Calculated results with some random noise added

A vacancy of O next to a vacancy of O in monoclinic ZrO2 was studied in approximate HSE06, where its binding energy in the neutral charge state equals 0.29 eV.
Y at a site normally held by Al adjacent to C substituting for Al in α-Al2O3 (R-3c) was studied in approximate HSE06 (remark: the host may rearrange around C_Al–Y_Al(+3)), where its binding energy when E_F lies at the valence band's top equals 0.61 eV.
The nearest-neighbour configuration of an extra H atom between lattice sites and a single C interstitial in diamond cubic Si (Fd-3m) was studied in approximate HSE06, where its binding energy associated with C_i(0) + H_i(0) → C_i–H_i(0) equals 3.16 eV.
Within approximate HSE06, the Zr_Hf substitutional defect as a nearest neighbour of an interstitial Cu atom in monoclinic HfO2 is found to have a neutral binding energy of 0.27 eV.
Within approximate HSE06, Ga substituting for Hf paired with a Sc_Hf substitution in HfZrO4 (Pc) (an ordered alloy) is found to have a pair binding energy for a Fermi level at mid-gap of -0.46 eV.
Y on Al's site next to Zn on Al's site in wurtzite AlN was studied in approximate HSE06, where its energy released by the reaction Y_Al(0) + Zn_Al(-1) → Y_Al–Zn_Al(-1) equals -0.11 eV.
Within approximate HSE06, an interstitial F atom and F at an interstitial site side by side in bixbyite In2O3 (Ia-3) (remark: F_i–F_i(0) can rearrange into a lower defect; F_i–F_i can rearrange into a lower defect; F_i can rearrange into a lower defect) is found to have a complex binding energy, F_i(0) + F_i(0) → F_i–F_i(0) of 0.45 eV.
Substitutional Ga on the Si site and one H atom in an interstitial position on neighbouring sites in 4H-SiC was studied in approximate HSE06, where its binding energy of the neutral pair equals 3.4 eV.